Wherever a method is named below, the value is a machine-learned estimate of what it would give, not a calculation or measurement. Some random noise has been added.

The full dissociation energy (cost of separating the cluster into a vacancy and individual dopants, all neutral) obtained with estimated HSE for the vacancy-dopant cluster Bi2Al2V in diamond cubic Si is about 6.14 eV.
The estimated HSE prediction for the binding energy (neutral defects, positive means attraction) of the Naᵢ-Agᵢ complex in Ge is 0.8 eV.
In the estimated r²SCAN description of the Fe interstitial at the YCu5/silicon (110) interface (remark: an idealized interface), the interface segregation energy (lowest-energy interface site minus semiconductor bulk site) is about -2.24 eV.
For the interface segregation energy (referenced to the dopant inside the semiconductor, negative if the best interface site attracts it) for Bi occupying one Ge site at an interface site in the indium/germanium (110) stack (remark: an idealized interface), the estimated r²SCAN value is -1.83 eV.
Property: trap binding energy (last interstitial only, all species neutral, positive if trapped); system: the F_i defect held at a monovacancy with four As substituted in its first shell in α-Ge; estimated HSE value: 0.3 eV.
According to estimated HSE, the complex binding energy for neutral defects (energy cost of separating the pair) for the Br–Sr complex (BrGe–SrSi) in zinc-blende Si0.5Ge0.5 (F-43m, atomically ordered alloy) equals 3.6 eV.
Estimated HSE predicts the binding energy of the complex (positive means attraction) for neutral defects for a pair made of a C-for-O substitution and Sc at an interstitial site in cassiterite (SnO₂) to be 2.6 eV.
